Learned estimates of DFT results (not first-principles results):

Crystal & Space group & Method & Result \\
\hline
RbBi2US5 & Immm & ML-r2SCAN+rVV10 & separation of the two highest valence bands in the VBM spin channel 0.01 eV \\
Mg2FeNbS6 & R3 & ML-r2SCAN+U and HSE06 & effective g$_{33}$ along the optimum direction 52 mV m/N \\